Estimated by a model fitted to DFT

Calculations on TaSi₂(10-10) (P6₄22)/W(100) (Im-3m) with ML-predicted r2SCAN+rVV10 yield a work of separation (WoS) of 5.25 J/m². With ML-predicted r2SCAN+rVV10, we obtain for Mo(110) (Im-3m)/GeSb₂Te₄(0001) (R-3m) (remark: this method failed a lab check: work of separation) a work of separation (WoS) of 1.89 J/m². With ML-predicted r2SCAN+rVV10, we obtain for CrO₂(101) (P4₂/mnm)/K(110) (Im-3m) a work of separation (WoS) of 2.2 J/m². Calculations on Ag(110) (Fm-3m)/Nb₅B₆(010) (Cmmm) with ML-predicted r2SCAN+rVV10 yield a work of separation (WoS) of 2.75 J/m². Calculations on P4/nmm CuMnAs(001) on Fm-3m SrS(100) with ML-predicted r2SCAN+rVV10 (remark: this method failed a lab check: work of separation) yield a work of separation (WoS) of 0.97 J/m². Calculations on GaSe(0001) (P6₃/mmc)/Bi₂O₂S(110) (Pnnm) with ML-predicted r2SCAN+rVV10 yield a work of separation (WoS) of 0.26 J/m². Calculations on InSe(0001) (R3m)/Si(110) (Fd-3m) with ML-predicted r2SCAN+rVV10 yield a work of separation (WoS) of 0.57 J/m². Calculations on Fd-3m Bi2Ir2O7(100) on Pm-3m TlCl(100) with ML-predicted r2SCAN+rVV10 (remark: this method failed a lab check: work of separation) yield a work of separation (WoS) of 0.73 J/m². Calculations on Fm-3m ZrB12(100) on P-1 HfZrO4(001) [baddeleyite (001)] with ML-predicted r2SCAN+rVV10 (remark: this method failed a lab check: work of separation) yield a work of separation (WoS) of 2.47 J/m². With ML-predicted r2SCAN+rVV10, we obtain for F-43m ZnSe(110) on Pnma SnS(100) a work of separation (WoS) of 0.28 J/m². With ML-predicted r2SCAN+rVV10, we obtain for ZnS(111)B (F-43m)/Sb₂Te₂Se(0001) (R-3m) a work of separation (WoS) of 0.36 J/m². Calculations on CuAu₃(110) (Pm-3m)/TaP(001) (I4₁md) with ML-predicted r2SCAN+rVV10 yield a work of separation (WoS) of 3.8 J/m². With ML-predicted r2SCAN+rVV10, we obtain for SnO₂(100) (P4₂/mnm)/Li₂S(110) (Fm-3m) a work of separation (WoS) of 0.97 J/m². With ML-predicted r2SCAN+rVV10, we obtain for Ca(111) on top of MgWO₄(010) (wolframite structure) (remark: this method failed a lab check: a work of adhesion's change between two substrates) an interfacial cleavage energy of 1.21 J/m². Calculations on GaP(111)A (F-43m)/SbI₃(0001) (R-3) with ML-predicted r2SCAN+rVV10 yield a work of separation (WoS) of 0.51 J/m². With ML-predicted r2SCAN+rVV10, we obtain for Pm-3m Cu3Au(100) on Pnma NiGe(001) a work of separation (WoS) of 3.02 J/m². With ML-predicted r2SCAN+rVV10, we obtain for PrMg(110) (Pm-3m)/Ti₈Se₃(001) (C2/m) a work of separation (WoS) of 2.15 J/m². With ML-predicted r2SCAN+rVV10, we obtain for Nb₃Pt(110) (Pm-3n)/LaSe(100) (Fm-3m) a work of separation (WoS) of 2.27 J/m². With ML-predicted r2SCAN+rVV10, we obtain for Co₂FeAl(110) (Fm-3m)/ZrNi₃(10-10) (P6₃/mmc) a work of separation (WoS) of 4.22 J/m². With ML-predicted r2SCAN+rVV10, we obtain for DyH₂(111) (Fm-3m)/AlB₂(0001) (P6/mmm) a work of separation (WoS) of 2.77 J/m². Calculations on NiAl(110) (Pm-3m)/LiB₃O₅(100) (Pna2₁) with ML-predicted r2SCAN+rVV10 (remark: this method failed a lab check: work of separation) yield a work of separation (WoS) of 0.9 J/m². Calculations on ZrAl₃(101) (I4/mmm)/Rb₂Se(110) (Fm-3m) with ML-predicted r2SCAN+rVV10 (remark: this method failed a lab check: work of separation) yield a work of separation (WoS) of 0.65 J/m². Calculations on YSi₂(001) (I4₁/amd)/ZrTe₃(001) (P2₁/m) with ML-predicted r2SCAN+rVV10 yield a work of separation (WoS) of 0.54 J/m². Calculations on Ce(001) on top of HfC(110) (rock salt structure) with ML-predicted r2SCAN+rVV10 (remark: this method has passed no lab check, and failed one on pairs that react) yield an interfacial cleavage energy of 3.95 J/m². With ML-predicted r2SCAN+rVV10, we obtain for LaPt₂(111) (Fd-3m)/Au(111) (Fm-3m) a work of separation (WoS) of 2.72 J/m². Calculations on PdCu₃(111) (Pm-3m)/TiS₂(0001) (P-3m1) with ML-predicted r2SCAN+rVV10 (remark: this method failed a lab check: work of separation) yield a work of separation (WoS) of 1.5 J/m². With ML-predicted r2SCAN+rVV10, we obtain for Ti₃InN(111) (Pm-3m)/Al(111) (Fm-3m) a work of separation (WoS) of 2.95 J/m². With ML-predicted r2SCAN+rVV10, we obtain for Pbcn W2C(010) on P63/mmc Ti2GaC(0001) a work of separation (WoS) of 5.13 J/m². With ML-predicted r2SCAN+rVV10, we obtain for SrCN₂(11-20) (R-3m)/WS₂(0001) (P6₃/mmc) a work of separation (WoS) of 0.4 J/m². With ML-predicted r2SCAN+rVV10, we obtain for TmNiSb(110) (F-43m)/Na₂O(110) (Fm-3m) a work of separation (WoS) of 1.33 J/m². Calculations on Ir(111) on top of BeO(10−10) (wurtzite structure) with ML-predicted r2SCAN+rVV10 (remark: this method failed a lab check: a work of adhesion's change between two substrates) yield an interfacial cleavage energy of 0.79 J/m². With ML-predicted r2SCAN+rVV10, we obtain for LaGa₂(0001) (P6/mmm)/Bi₂O₂Se(103) (I4/mmm) (remark: this method failed a lab check: work of separation) a work of separation (WoS) of 2.71 J/m².